Estimated by a model fitted to DFT

rutile stannic oxide (P42/mnm), molybdenum diffusing interstitially, net charge +6 / estimated DFT-HSE06 / migration barrier: 1.37 eV
zinc blende indium(III) phosphide (F-43m), diffusion of the Te_P-V_P complex, doubly positive / ML-DFT-r2SCAN / migration barrier: 2.61 eV